Machine-learning estimates (not calculations):

crystal & theory & remark & electron injection barrier [eV] \\
\hline
monolayer SnS supported on In(101) & ML-r2SCAN+rVV10 with HSE06 band edges & this method failed a lab check & 0.8 \\
monolayer WSi$_{2}$N$_{4}$ supported on TiC(100) & ML-r2SCAN+rVV10 with HSE06 band edges & this method failed a lab check & 1.4 \\
monolayer α-In$_{2}$Se$_{3}$ (octahedral In down) supported on Pt$_{3}$Sn(111) & ML-r2SCAN+rVV10 with HSE06 band edges & this method failed a lab check & -0.3 \\
monolayer PtSe$_{2}$ supported on TiSe$_{2}$ & ML-r2SCAN+rVV10 with HSE06 band edges & this method failed a lab check & 1.2 \\
monolayer GeS on VSe2 & ML-r2SCAN+rVV10 with HSE06 band edges & this method failed a lab check & 1.9 \\
monolayer PbI$_{2}$ supported on Hf(0001) & ML-r2SCAN+rVV10 with HSE06 band edges & this method failed a lab check & 1.2 \\
monolayer GaSe on Bi(01-12) & ML-r2SCAN+rVV10 with HSE06 band edges & this method failed a lab check & 0.8 \\
monolayer SnS supported on Sb(0001) & ML-r2SCAN+rVV10 with HSE06 band edges & this method failed a lab check & 1.1 \\
monolayer ZrS$_{3}$ supported on Cu$_{3}$Au(111) & ML-r2SCAN+rVV10 with HSE06 band edges & this method failed a lab check & 0.1 \\
monolayer SnS$_{2}$ supported on HfN(100) & ML-r2SCAN+rVV10 with HSE06 band edges & this method failed a lab check & 0.2 \\
monolayer Sb$_{2}$Te$_{3}$ supported on TaN(100) & ML-r2SCAN+rVV10 with HSE06 band edges & this method failed a lab check & -0.4 \\
monolayer SnO on Pt(110) & ML-r2SCAN+rVV10 with HSE06 band edges & this method failed a lab check & 2.2 \\